Estimates for ideal, clean interfaces

When CrO₂(100) grown on WN(0001) is calculated with ML-predicted r2SCAN+rVV10, the ideal work of separation (W_sep) is 3.3 J m⁻². When Cmcm BaPd(010) on P63/mmc Zr2N2S(0001) is calculated with ML-predicted r2SCAN+rVV10 (remark: this method failed a lab check: work of separation), the ideal work of separation (W_sep) is 0.9 J m⁻².